Machine-learning estimates for materials that may not exist (not simulated directly).

Compound & Symmetry & Method & Direct absorption edge (α = 10 μm⁻¹) [eV] \\
\hline
triclinic Sc3AgSnS7 & P-1 & ML-r2SCAN shifted to the HSE06 gap & 2.60 \\
orthorhombic MgTi2O5 & Cmmm & ML-r2SCAN shifted to the HSE06 gap & 4.84 \\
Rb6NiH8 & Fm-3m & ML-r2SCAN shifted to the HSE06 gap & 3.92 \\
triclinic Cu9O2(AsO4)4(OH)2 & P-1 & ML-r2SCAN shifted to the HSE06 gap & 3.74 \\